Surrogate-model predictions

With ML-estimated r2SCAN+rVV10, we obtain for C2/m CuAl(001) on Im-3m Fe(111) a work of separation of 3.5 J/m².
With ML-estimated r2SCAN+rVV10, we obtain for a D88 Ti5Si3(10-10)/orthorhombic Sb2S3(101) stack (remark: this method failed a lab check: work of separation) a work of separation of 3.1 J/m².
With ML-estimated r2SCAN+rVV10, we obtain for a cubic Cu3Au(100)/ReO3-type UO3(100) stack (remark: this method failed a lab check: work of separation) a work of separation of 1.5 J/m².
With ML-estimated r2SCAN+rVV10, we obtain for a cubic Ir(100)/NaCl-type ThP(100) stack a work of separation of 4.1 J/m².
Calculations on a hexagonal YB2(11-20)/AlB2-type YbSi2(11-21) stack with ML-estimated r2SCAN+rVV10 yield a work of separation of 2.8 J/m².
Calculations on a hexagonal Nb5N6(0001)/tetragonal Ta3B2(111) stack with ML-estimated r2SCAN+rVV10 yield a work of separation of 3.4 J/m².
With ML-estimated r2SCAN+rVV10, we obtain for a monoclinic Nb2Se(001)/face-centered cubic Au(111) stack a work of separation of 1.4 J/m².
Calculations on P63/mmc Ti2InN(0001) on Fm-3m Pt(111) with ML-estimated r2SCAN+rVV10 yield a work of separation of 6.2 J/m².